Estimates, from a fitted model

Columns: ML-estimated Debye temperature [K]; ML-estimated thermal conductivity k [W/(m K)]; ML-estimated modulus of elasticity [gigapascals]; ML-estimated hardness [GPa]
CaNb 230 37 46.8 1.06
V0.97Gd0.03 370 19 103 3.43
Nb3Li0.88N3.72O0.28 [P6_3/mcm] 510 15 334 17.8
Cu2LuSn2 [I4/mmm] 240 33 95 2.91
Rb2TaNaSe4 130 0.65 16.4 0.97
Cr3Tl 300 6.2 130 4.38
Pt0.1Pd0.9 270 63 146 0.77
Ni5Sn2Al 340 26 158 5.5
Ru0.01F0.99 160 2.1 9.5 0.67
Ga1.83OsSn1.17 290 3.9 155 5.9
InPt2Yb 190 30 111 4.12
Tb4CoAl 220 1.0 74 3.44
Ta2V2.9Si1.1 400 14 266 13.1
PbSe0.47S0.53 170 1.5 71 0.62
ErZnPd 220 21 82 4.41
Li0.32Na0.48CoP 390 14 110 5.6
KBeF3 [Pm-3m] 470 5.7 77 1.96
TeP2 [P4/mmm] 270 11 67 2.91
RbVCuGe2O8 350 2.1 79 5.9
Yb4YPd 140 0.9 39.0 0.99
LaSnO 230 13 67 3.43
Si5Rh4 460 19 233 10.6
Ta3Tl 200 11 150 4.05
BV2 790 59 420 21.7
Sr0.17Ca0.83Fe2As2 260 2.6 76 3.61
Hf4Ni2B 290 9 194 10.4
ZrPdTe5 170 15 42.8 1.99
GdNi2Pt2 270 25 168 3.79
Sr2CuTe0.61W0.39O6 400 2.2 149 7.5
Mn2SO3 420 2.7 92 4.62
AsAu2 [Fd-3m] 160 22 61 1.87
KTl4SbSe4 120 0.32 24.7 0.77